Approximate values from a learned model for possibly hypothetical materials:

crystal  symmetry  method  electron DOS effective mass [m0]
RbKOsO4  P21/m  ML-r²SCAN  9.7
Al2YP2S7  P-4m2  ML-r²SCAN+rVV10  2.25